These calculated values have been blurred a little, so none is exact

polar orthorhombic HfO$_2$, sulfur diffusing interstitially, 2+ charge state by approximate DFT (r2SCAN) → migration energy barrier along the [0 0 1] direction 0.56 eV